Provenance: each value below was estimated by a machine-learned model emulating the named method, and none was calculated or measured. Some random noise has been added.

Next is a single O interstitial directly beside the Si_Ge substitutional defect in Ge, where ML-estimated HSE06 puts the pair binding strength (energy by which the neutral pair lies below its separate neutral constituents) at 0.8 eV.
For the defect in Ge made by adding an extra Al atom between lattice sites to a dopant-vacancy complex of composition S3V, we find the ML-estimated HSE06 attachment energy (one extra neutral interstitial joining a neutral cluster, positive if bound) to be about 3.55 eV.
For the defect binding energy (pair and separate parts all uncharged, positive means bound) for a pair of adjacent defects in SiGe, ordered as zinc blende (the real alloy is random) comprising the Sc interstitial and the Au-on-Ge substitution, the ML-estimated HSE06 value is 2.2 eV.
Note on the vacancy-centred AsS3V cluster in germanium (remark: all defects neutral): total cluster binding energy with ML-estimated HSE06 is 8.3 eV.
What does ML-estimated HSE06 give for the pair binding energy (energy of the isolated neutral defects minus that of the neutral pair) of the Mn_i defect and the H_Si substitutional defect side by side in silicon? about 2.9 eV.
